ML estimates for materials that may not exist (not calculations).

compound	space group	case	functional	remark	result
a-S₈₁Si₉Te₁₀	-	-	ML-r²SCAN+rVV10	a learned potential made the glass	formation energy per atom (E_form) -0.10 eV atom⁻¹
a-Si₀.₄₆Al₀.₄₄Y₀.₁O₁.₇₃	-	-	ML-r²SCAN with HSE06's shift	a learned potential made the glass; this method failed a lab check	estimated Tauc gap 6.42 eV
MnPdRhO6	P-31c	Rh and Mn on each other's sites, charge: 0	ML-DFT (r2SCAN)	-	defect formation energy E_form of a closely spaced antisite pair 0.01 eV
La3YSe6	Cmc21	-	ML-r²SCAN+rVV10	-	estimated band gap 2.03 eV
a-Al₀.₇₈Ge₀.₁₃Ca₀.₀₉O₁.₅₂	-	-	ML-r²SCAN with HSE06's shift	a learned potential made the glass; this method failed a lab check	estimated Tauc gap 4.99 eV
In₅Er₃O₁₂	Ia3̄d, cubic	-	ML-DFT (r2SCAN)	-	formation energy per atom -2.51 eV atom⁻¹
a-Mo₄N₈Si₄₁W₄₇	-	-	ML-DFT (r2SCAN)	a learned potential made the glass; the modulus is about 15% above a fully relaxed glass's	Young's modulus 215 GPa
Zr₃BiF₁₅	P1̄, triclinic	-	ML-DFT (r2SCAN)	-	electron effective mass m* 5.2 m_0
AlMn₄Ta	F4̄3m, cubic	-	ML-hybrid DFT (HSE06)	-	estimated band gap 0.00 eV
CaSe₂O₅	C2/c, monoclinic	-	ML-DFT (r2SCAN)	-	electronic dielectric permittivity εel (r2SCAN meta-GGA) 3.20
a-Zr₀.₄₅La₀.₃₇Si₀.₁₈O₁.₈₁₅	-	-	ML-r²SCAN with HSE06's shift	a learned potential made the glass; this method failed a lab check	estimated Tauc gap 5.39 eV
LuNiO3	Cmc21	(201) surface	ML-r²SCAN+U	-	ionization energy 5.78 eV
NbRh on top of BP(001)	-	-	ML-r²SCAN with HSE06 band edges	this method failed a lab check	n-type SBH 1.20 eV
SrPdO3	Cmcm	-	ML-DFT (r2SCAN)	-	static dielectric constant ε0 14.3
cubic YMg(100)/phase III KNO₃(112̄0) Schottky contact	-	-	ML-r²SCAN+rVV10 with HSE06 band edges	this method failed a lab check	n-type SBH 0.95 eV
a-As₅₂S₇Te₄₁	-	-	ML-r²SCAN+D3	a learned potential made the glass	formation energy per atom (ΔEf) 0.11 eV atom⁻¹